material=NaSbZnO$_4$, property=ML-estimated forbidden gap, value=3.65 eV
material=SnSe$_{0.9}$O$_{0.1}$ (#160), property=ML-estimated Young's modulus, value=36.9 GPa
material=MgAlNi$_4$ intermetallic, property=ML-estimated Debye temperature, value=396 kelvins
material=TbLa$_2$ intermetallic, property=ML-estimated coefficient of thermal conductivity, value=2.9 W/(m K)
material=the yttrium iron oxide Y$_3$FeO$_6$, property=ML-estimated forbidden gap, value=3.17 eV
material=K$_2$AgSbBr$_6$, property=ML-estimated forbidden gap, value=2.73 eV
material=BaHgSiSe$_4$, property=ML-estimated forbidden gap, value=3.47 eV
material=CoTl3Br5, property=ML-estimated C11, value=21.9 GPa
material=ZnHg$_3$Se$_2$Cl$_{3.6}$I$_{0.4}$, property=ML-estimated forbidden gap, value=2.17 eV